Learned estimates of DFT results.

ML-r²SCAN+rVV10 run on YNbN2 [P4/mmm], (210) surface finished: surface energy = 1.67 J/m2
ML-r²SCAN and r²SCAN+rVV10 run on AlSiTe3 [C2/m] finished: electronic permittivity = 8.7
ML-DFT (r2SCAN) run on Ba4Ti2IrO10 [Cmce] finished: mean electron effective mass = 13.8 m_e
ML-r²SCAN with HSE06's shift run on amorphous Al67Pd33 oxynitride with 46% N (remark: a learned potential made the glass; this method failed a lab check) finished: estimated Tauc gap = 3.04 eV